ML estimates for real and hypothetical materials:

According to ML-r²SCAN+rVV10, orthorhombic SnHgTlLiTe4 in I222 has a hole mass of 0.63 m_e.